A machine-learned model estimated all of the following values to approximate the stated functional; they are not calculations or measurements. Some random noise has been added.

If you need the impurity-modified work of separation for Sb(0001)/NiSi(111) (MnP structure) with 3.5 atoms/nm² of Ti between film and substrate (remark: this method has passed no lab check, and failed one on pairs that react), estimated r2SCAN+rVV10 gives about 1.9 J/m².
The estimated r2SCAN value of the dopant segregation energy (best interface site relative to the semiconductor interior, negative if the interface is preferred) for one Sc atom in an interstitial position at the plane of contact between CoSi2 (fluorite type) and SiGe(110) (remark: an idealized interface) is -2.6 eV.
If estimated HSE06 is used for the 1NN complex of B at a site normally held by Si with Pd at a site normally held by Si in SiGe, ordered as zinc blende (the real alloy is random), the resulting neutral binding energy (referenced to the two isolated neutral defects, positive if pairing is favoured) is 0.3 eV.
Estimated HSE06 predicts the pairing energy (isolated neutral defects minus neutral pair, positive if bound) for a defect pair in zircon, ZrSiO4 with an interstitial Co atom next to Pt occupying one Zr site to be 5.5 eV.
